Q: What does ML-r2SCAN+rVV10 give for the SrVO3 (110)–Ir (001) interface (remark: this method failed a lab check)?
A: The interface separation energy is 1.80 J/m^2.

Q: What does ML-r2SCAN+rVV10 give for the LaScO3 (100)–K (110) interface (remark: this method failed a lab check)?
A: The interface separation energy is 0.46 J/m^2.

Task: estimate the ML-r2SCAN+rVV10 result for the LiGaO2 (010)–TiN (001) interface (remark: this method failed a lab check).
Answer: interface separation energy 1.43 J/m^2

Q: What does ML-r2SCAN+rVV10 give for the Pd2Si (10−11)–V (110) interface (remark: this method failed a lab check)?
A: The interface separation energy is 3.85 J/m^2.

Q: What does ML-r2SCAN+rVV10 give for the polar orthorhombic hafnia-structured HfO2 (210)–Cu3Au (111) interface (remark: this method failed a lab check)?
A: The interface separation energy is 1.10 J/m^2.

Q: What does ML-r2SCAN+rVV10 give for the Ca-terminated CaTiO3 (010)–Ni (001) interface (remark: this method failed a lab check)?
A: The interface separation energy is 1.40 J/m^2.

Task: estimate the ML-r2SCAN+rVV10 result for the Al-terminated Ti3AlC2 (0001)–Pd (111) interface (remark: this method failed a lab check).
Answer: interface separation energy 4.60 J/m^2

Q: What does ML-r2SCAN+rVV10 give for Rh(001) on Mo2C(111) (ζ-Fe2N structure) (remark: this method failed a lab check)?
A: The interface separation energy is 4.59 J/m^2.

Task: estimate the ML-r2SCAN+rVV10 result for Ir(111) on SrO-ended SrTiO3(001) (cubic perovskite structure) (remark: this method failed a lab check).
Answer: interface separation energy 0.90 J/m^2

Task: estimate the ML-r2SCAN+rVV10 result for Co(0001) on Ti-ended Ti2SnC(0001) (211 MAX structure) (remark: this method failed a lab check).
Answer: interface separation energy 4.94 J/m^2

Q: What does ML-r2SCAN+rVV10 give for the LaScO3 (001)–NiAl (110) interface (remark: this method failed a lab check)?
A: The interface separation energy is 1.47 J/m^2.

Q: What does ML-r2SCAN+rVV10 give for the Nb2O5 (100)–Au (001) interface (remark: this method failed a lab check)?
A: The interface separation energy is 0.65 J/m^2.

Q: What does ML-r2SCAN+rVV10 give for the Mo2N (100)–Pd (001) interface (remark: this method failed a lab check)?
A: The interface separation energy is 3.79 J/m^2.

Q: What does ML-r2SCAN+rVV10 give for the Mo2C (111)–CuAu (101) interface (remark: this method failed a lab check)?
A: The interface separation energy is 2.90 J/m^2.

Q: What does ML-r2SCAN+rVV10 give for the LaAlO3 (11−20)–Pt (001) interface (remark: this method failed a lab check)?
A: The interface separation energy is 1.51 J/m^2.

Q: What does ML-r2SCAN+rVV10 give for the TaB (111)–Pd (001) interface (remark: this method failed a lab check)?
A: The interface separation energy is 4.75 J/m^2.

Q: What does ML-r2SCAN+rVV10 give for the B-terminated Mo2B (001)–Ir (111) interface (remark: this method failed a lab check)?
A: The interface separation energy is 4.99 J/m^2.

Q: What does ML-r2SCAN+rVV10 give for the NbO (110)–CuPd (110) interface (remark: this method failed a lab check)?
A: The interface separation energy is 3.10 J/m^2.

Task: estimate the ML-r2SCAN+rVV10 result for the BeO (11−20)–Cr (110) interface (remark: this method failed a lab check).
Answer: interface separation energy 1.11 J/m^2

Task: estimate the ML-r2SCAN+rVV10 result for the polar orthorhombic hafnia-structured ZrO2 (210)–Bi (0001) interface (remark: this method failed a lab check).
Answer: interface separation energy 0.48 J/m^2

Task: estimate the ML-r2SCAN+rVV10 result for the Y2Si2O7 (110)–Al (001) interface (remark: this method failed a lab check).
Answer: interface separation energy 0.85 J/m^2

Q: What does ML-r2SCAN+rVV10 give for the Li3PO4 (010)–Cu (001) interface (remark: this method failed a lab check)?
A: The interface separation energy is 0.60 J/m^2.

Q: What does ML-r2SCAN+rVV10 give for TiN(001) on KBr(001) (rock salt structure) (remark: this method failed a lab check)?
A: The interface separation energy is 0.32 J/m^2.

Task: estimate the ML-r2SCAN+rVV10 result for the Si-terminated Ti3SiC2 (0001)–Sn (100) interface (remark: this method failed a lab check).
Answer: interface separation energy 1.50 J/m^2

Task: estimate the ML-r2SCAN+rVV10 result for the YVO4 (100)–Al3Sc (111) interface (remark: this method failed a lab check).
Answer: interface separation energy 0.97 J/m^2

Task: estimate the ML-r2SCAN+rVV10 result for the Ti-terminated Ti2SC (0001)–Y (0001) interface (remark: this method failed a lab check).
Answer: interface separation energy 3.09 J/m^2

Task: estimate the ML-r2SCAN+rVV10 result for the MoO2 (010)–Ni (111) interface (remark: this method failed a lab check).
Answer: interface separation energy 1.84 J/m^2

Task: estimate the ML-r2SCAN+rVV10 result for the Mo5Si3 (101)–Au (111) interface (remark: this method failed a lab check).
Answer: interface separation energy 2.91 J/m^2

Q: What does ML-r2SCAN+rVV10 give for the CaF2 (110)–CuPd (110) interface (remark: this method failed a lab check)?
A: The interface separation energy is 0.60 J/m^2.

Q: What does ML-r2SCAN+rVV10 give for the NbN (110)–Ag (001) interface (remark: this method failed a lab check)?
A: The interface separation energy is 2.08 J/m^2.

Task: estimate the ML-r2SCAN+rVV10 result for the BeO (10−10)–Zn (0001) interface (remark: this method failed a lab check).
Answer: interface separation energy 0.42 J/m^2

Task: estimate the ML-r2SCAN+rVV10 result for the Mo2N (101)–Ca (001) interface (remark: this method failed a lab check).
Answer: interface separation energy 2.19 J/m^2